These calculated values have been blurred a little, so none is exact

| Crystal | Symmetry | System | Method | Remark | Result |
|---|---|---|---|---|---|
| baddeleyite-type hafnium oxide | - | substitutional lanthanum impurity at the hafnium site complexed with a substitutional tin impurity at the hafnium site (La_Hf–Sn_Hf) | approximate hybrid DFT (HSE06) | - | binding energy (positive if they attract) (La_Hf(-1) + Sn_Hf(-2) → La_Hf–Sn_Hf(-3)) -0.45 eV |
| α-quartz silica | - | substitutional boron impurity at the silicon site complexed with a substitutional nitrogen impurity at the oxygen site (B_Si–N_O) | approximate hybrid DFT (HSE06) | - | binding energy (positive if they attract) (B_Si(0) + N_O(0) → B_Si–N_O(0)) 1.58 eV |
| monoclinic HZO (HfZrO4) | #7 | substitutional aluminum impurity at the hafnium site complexed with a substitutional yttrium impurity at the zirconium site (Al_Hf–Y_Zr), ordered mixed crystal | approximate hybrid DFT (HSE06) | the host may rearrange around Al_Hf–Y_Zr(0); the host may rearrange around Al_Hf(+1); the host may rearrange around Y_Zr(+1) | binding energy (positive if they attract) (Fermi level at the host's own trapped hole's level) 1.03 eV |
| h-boron nitride | #194 | antisite nitrogen on the boron sublattice complexed with the boron vacancy (N_B–V_B) | approximate hybrid DFT (HSE06) | - | transition level above valence band (+1/0) 2.17 eV |
| corundum (alumina) | - | substitutional calcium impurity at the aluminum site complexed with a substitutional lanthanum impurity at the aluminum site (Ca_Al–La_Al) | approximate hybrid DFT (HSE06) | the host may rearrange around Ca_Al–La_Al(+1) | binding energy (positive if they attract) (Ca_Al(0) + La_Al(+1) → Ca_Al–La_Al(+1)) 0.64 eV |
| monoclinic gallium oxide | - | substitutional iron impurity at the gallium site complexed with a substitutional sulfur impurity at the oxygen site (Fe_Ga–S_O) | approximate hybrid DFT (HSE06) | Fe_Ga–S_O(+6) may not be converged; Fe_Ga–S_O(+5) may not be converged; the host may rearrange around Fe_Ga–S_O(+5); the host may rearrange around Fe_Ga–S_O(+6) | transition level above valence band (+6/+5) 0.1 eV |
| m-zirconia | - | substitutional niobium impurity at the zirconium site complexed with a fluorine interstitial defect (Nb_Zr–F_i) | approximate hybrid DFT (HSE06) | Nb_Zr–F_i can rearrange into a lower defect; F_i can rearrange into a lower defect | binding energy (positive if they attract) (Nb_Zr(-1) + F_i(-1) → Nb_Zr–F_i(-2)) 0.16 eV |
| cubic magnesium oxide (MgO) | #225 | substitutional scandium impurity at the magnesium site complexed with the oxygen vacancy (Sc_Mg–V_O) | approximate hybrid DFT (HSE06) | - | transition level below conduction band (+3/+2) 4.24 eV |
| hexagonal gallium nitride | - | nitrogen interstitial complexed with a nitrogen interstitial (N_i–N_i) | approximate hybrid DFT (HSE06) | - | transition level above valence band (+2/+1) 1.79 eV |
| cubic Y2O3 | Ia-3 | Zr on Y's site next to interstitial O | approximate hybrid DFT (HSE06) | - | binding energy (positive if they attract) (Zr_Y(+1) + O_i(0) → Zr_Y–O_i(+1)) 0.27 eV |
| diamond-cubic Ge | Fd-3m | Sn on Ge's site next to interstitial F | approximate hybrid DFT (HSE06) | - | binding energy (positive if they attract) (between neutral defects) -0.27 eV |
| 4H-SiC | P63mc | As on Si's site next to P on Si's site | approximate hybrid DFT (HSE06) | - | binding energy (positive if they attract) (As_Si(+1) + P_Si(+1) + 2 e⁻ → As_Si–P_Si(0)) -0.04 eV |